ML estimates for known or invented materials (not first-principles results):

Formula	Symmetry	Method	Result
intermetallic Mn7Nb2Co5Pt	P4/m	ML-r2SCAN	spin polarisation at Fermi level 54 %
radium gadolinium niobium oxide (Ra2GdNbO6)	I4/m	ML-r2SCAN	mean field temperature 3 K
Bi2MnHfO6	R3	ML-r2SCAN+U	vibrational free energy (600 K) -98 meV/atom
KMg3SrAs3O12	C2/c	ML-r2SCAN	Young's modulus 129 GPa